Estimates for ideal, clean interfaces

Calculations on Ta2Te3 (20-1) [C2/m] deposited on MoO2 (100) [P42/mnm] with ML-predicted r2SCAN+rVV10 yield a work of separation of 0.35 J/m².
Calculations on LaPO4 (001) with a Be (0001) overlayer with ML-predicted r2SCAN+rVV10 (remark: this method failed a lab check: a work of adhesion's change between two substrates) yield a work of separation of 0.66 J/m².
With ML-predicted r2SCAN+rVV10, we obtain for Fm-3m BaF2(110) on Ibam SiSe2(010) a work of separation of 0.18 J/m².
Calculations on La3TaO7 (001) [Cmcm] deposited on CaF2 (110) [Fm-3m] with ML-predicted r2SCAN+rVV10 yield a work of separation of 1.75 J/m².
Calculations on P6/mmm SrAg5(0001) on Pm-3m CoAl(110) with ML-predicted r2SCAN+rVV10 yield a work of separation of 2.39 J/m².
Calculations on Fm-3m Ir2P(110) on I-42d MgGeP2(110) with ML-predicted r2SCAN+rVV10 (remark: this method failed a lab check: work of separation) yield a work of separation of 2.68 J/m².
Calculations on TbAs (100) [Fm-3m] deposited on CdSnAs2 (100) [I-42d] with ML-predicted r2SCAN+rVV10 (remark: this method failed a lab check: work of separation) yield a work of separation of 0.52 J/m².
Calculations on SrMnO3 (100) [Pm-3m] deposited on BaCO3 (101) [Pnma] with ML-predicted r2SCAN+rVV10 yield a work of separation of 1.15 J/m².
Calculations on MgAg (100) [Pm-3m] deposited on CuAl (001) [C2/m] with ML-predicted r2SCAN+rVV10 yield a work of separation of 2.21 J/m².
With ML-predicted r2SCAN+rVV10, we obtain for GaP (100) [F-43m] deposited on BiFeO3 (11-20) [R3c] a work of separation of 1.59 J/m².
Calculations on RbPrSe2 (0001) [R-3m] deposited on CaCd2P2 (0001) [P-3m1] with ML-predicted r2SCAN+rVV10 yield a work of separation of 0.4 J/m².
With ML-predicted r2SCAN+rVV10, we obtain for P63/mmc Cr2AlC(0001) on P4/nmm AgLaOS(102) (remark: this method failed a lab check: work of separation) a work of separation of 2.02 J/m².
Calculations on I4/mmm Nd2O2Te(103) on Pa-3 ZnSe2(110) with ML-predicted r2SCAN+rVV10 yield a work of separation of 0.87 J/m².
Calculations on Cs2PtC2 (10-10) [P-3m1] deposited on NaBr (110) [Fm-3m] with ML-predicted r2SCAN+rVV10 yield a work of separation of 0.26 J/m².
Calculations on TaN (10-10) [P-6m2] deposited on LiPd (0001) [P-6m2] with ML-predicted r2SCAN+rVV10 yield a work of separation of 2.71 J/m².
With ML-predicted r2SCAN+rVV10, we obtain for Ti3O (0001) [P-31c] deposited on CdSe (111)A [F-43m] (remark: this method failed a lab check: work of separation) a work of separation of 2.49 J/m².
With ML-predicted r2SCAN+rVV10, we obtain for CeO2 (111) [Fm-3m] deposited on Cs2TeCl6 (111) [Fm-3m] a work of separation of 0.35 J/m².
Calculations on Im-3m V(100) on R-3c LaAlO3(01-12) with ML-predicted r2SCAN+rVV10 (remark: this method failed a lab check: work of separation) yield a work of separation of 1.7 J/m².
With ML-predicted r2SCAN+rVV10, we obtain for Nb5Ge3 (101) [I4/mcm] deposited on HfSe3 (10-1) [P21/m] (remark: this method failed a lab check: work of separation) a work of separation of 2.55 J/m².
Calculations on YGe3 (010) [Cmcm] deposited on Tc (10-10) [P63/mmc] with ML-predicted r2SCAN+rVV10 yield a work of separation of 4.11 J/m².
With ML-predicted r2SCAN+rVV10, we obtain for Pnma PtGe(011) on I-42d AgInSe2(101) (remark: this method failed a lab check: work of separation) a work of separation of 0.97 J/m².
With ML-predicted r2SCAN+rVV10, we obtain for MoO2 (010) [P21/c] deposited on AgScO2 (0001) [R-3m] (remark: this method failed a lab check: work of separation) a work of separation of 1.02 J/m².
Calculations on La (111) [Fm-3m] deposited on PdSi (011) [Pnma] with ML-predicted r2SCAN+rVV10 yield a work of separation of 2.9 J/m².
With ML-predicted r2SCAN+rVV10, we obtain for Pm-3m Sc3InN(110) on Im-3m W(110) a work of separation of 2.79 J/m².
With ML-predicted r2SCAN+rVV10, we obtain for Ir (110) [Fm-3m] deposited on CuI (10-10) [P63mc] (remark: this method failed a lab check: work of separation) a work of separation of 2.26 J/m².
Calculations on NdN (100) [Fm-3m] deposited on CaCrO4 (110) [I41/amd] with ML-predicted r2SCAN+rVV10 yield a work of separation of 1.17 J/m².
Calculations on P-6m2 LiPd(10-10) on Pm-3m RuAl(100) with ML-predicted r2SCAN+rVV10 yield a work of separation of 3.48 J/m².
Calculations on NiB (010) [Cmcm] deposited on Co2B (110) [I4/mcm] with ML-predicted r2SCAN+rVV10 yield a work of separation of 4.29 J/m².
Calculations on TiRu (111) [Pm-3m] deposited on Ni3P (110) [I-4] with ML-predicted r2SCAN+rVV10 yield a work of separation of 3.89 J/m².
Calculations on Fm-3m TiN(100) on Fm-3m Au(110) with ML-predicted r2SCAN+rVV10 yield a work of separation of 1.57 J/m².
With ML-predicted r2SCAN+rVV10, we obtain for YAlO3 (100) [Pnma] deposited on HfSe3 (001) [P21/m] a work of separation of 0.48 J/m².
Calculations on Ti3AlC2 (0001) [P63/mmc] deposited on SmSI (0001) [R-3m] with ML-predicted r2SCAN+rVV10 (remark: this method failed a lab check: work of separation) yield a work of separation of 1.04 J/m².